crystal & functional & energy per unit area to separate the interface into unrelaxed slabs [J m-2] \\
\hline
monolayer SnS2 on Bi(0001) & ML-r2SCAN+rVV10 & 0.32 \\
Au(110)–single-layer WSe$_{2}$ interface & ML-r2SCAN+rVV10 & 0.75 \\
TaN(110)–single-layer GaS interface & ML-r2SCAN+rVV10 & 2.82 \\
TaN(100)–single-layer SnS interface & ML-r2SCAN+rVV10 & 2.64 \\
Cd(0001)–single-layer SnS interface & ML-r2SCAN+rVV10 & 0.52 \\
As(0001)–single-layer GaSe interface & ML-r2SCAN+rVV10 & 0.24 \\
NbSe$_{2}$–single-layer WSe$_{2}$ interface & ML-r2SCAN+rVV10 & 0.32 \\
Hf(0001)–single-layer Sb$_{2}$Te$_{3}$ interface & ML-r2SCAN+rVV10 & 3.56 \\